Estimates, from a fitted model

Right, the ML-estimated volume per atom V₀ of MoGe₆S₁₈P₂Cl₄ is 26 Å³ per atom.